Neural-network predictions for possibly hypothetical materials (not first-principles results).

ML-HSE06 + spin-orbit coupling predicts that AlAs1−xPx (x = 0.125)/GaAs, (001) orientation, at the in-plane lattice constant of InP (remark: this method failed a lab check) has a ΔEc (GaAs relative to AlAs0.875P0.125) of -0.29 eV. ML-HSE06 + spin-orbit coupling gives Si0.25Ge0.65625Sn0.09375/Ge1−xSnx (x = 0.03125), (110) orientation, at the in-plane lattice constant of Ge0.9375Sn0.0625 (remark: this method failed a lab check) a ΔEc (Ge0.96875Sn0.03125 relative to Si0.25Ge0.65625Sn0.09375) of -0.13 eV. ML-HSE06 + spin-orbit coupling gives Si1−xGex (x = 0.78125)/Si1−xGex (x = 0.6875), (110) orientation, at the in-plane lattice constant of AlP (remark: this method failed a lab check) a ΔEc (Si0.3125Ge0.6875 relative to Si0.21875Ge0.78125) of -0.03 eV. ML-HSE06 + spin-orbit coupling predicts that GaAs1−xPx (x = 0.875)/In0.125Ga0.875As0.625P0.375, (001) orientation, at the in-plane lattice constant of In0.125Ga0.875As (remark: this method failed a lab check) has a ΔEc (In0.125Ga0.875As0.625P0.375 relative to GaAs0.125P0.875) of -0.01 eV. ML-HSE06 + spin-orbit coupling predicts that In0.625Al0.0625Ga0.3125As/InxGa1−xSb (x = 0.0625), (001) orientation, at the in-plane lattice constant of GaP0.25Sb0.75 (remark: this method failed a lab check) has a ΔEc (In0.0625Ga0.9375Sb relative to In0.625Al0.0625Ga0.3125As) of 0.82 eV. ML-HSE06 + spin-orbit coupling predicts that GaAs0.0625Sb0.9375/In0.875Ga0.125As on GaAs(001) (remark: this method failed a lab check) has a ΔEc (In0.875Ga0.125As relative to GaAs0.0625Sb0.9375) of -0.71 eV. ML-HSE06 + spin-orbit coupling gives GaAs1−xSbx (x = 0.0625)/InxAl1−xAs (x = 0.125), (001) orientation, at the in-plane lattice constant of AlAs0.875P0.125 (remark: this method failed a lab check) a ΔEc (In0.125Al0.875As relative to GaAs0.9375Sb0.0625) of 0.15 eV. ML-HSE06 + spin-orbit coupling gives In0.3125Ga0.6875As0.375Sb0.625/In0.25Al0.75As0.5625Sb0.4375, (001) orientation, at the in-plane lattice constant of CdSe (remark: this method failed a lab check) a ΔEc (In0.25Al0.75As0.5625Sb0.4375 relative to In0.3125Ga0.6875As0.375Sb0.625) of 0.66 eV. ML-HSE06 + spin-orbit coupling predicts that Al0.0625Ga0.9375As0.25P0.75/GaAs, (110) orientation, at the in-plane lattice constant of GaAs0.875P0.125 (remark: this method failed a lab check) has a ΔEc (GaAs relative to Al0.0625Ga0.9375As0.25P0.75) of -0.17 eV. ML-HSE06 + spin-orbit coupling predicts that AlAs1−xPx (x = 0.9375)/GaP, (110) orientation, at the in-plane lattice constant of Al0.6875Ga0.3125P (remark: this method failed a lab check) has a ΔEc (GaP relative to AlAs0.0625P0.9375) of 0.59 eV. ML-HSE06 + spin-orbit coupling gives In0.5Ga0.5As/MgSe0.9375Te0.0625 on InAs(001) (remark: this method failed a lab check) a ΔEc (MgSe0.9375Te0.0625 relative to In0.5Ga0.5As) of 1.22 eV. ML-HSE06 + spin-orbit coupling gives Ge/In0.0625Al0.0625Ga0.875As, (001) orientation, at the in-plane lattice constant of GaAs (remark: this method failed a lab check) a ΔEc (In0.0625Al0.0625Ga0.875As relative to Ge) of -0.04 eV.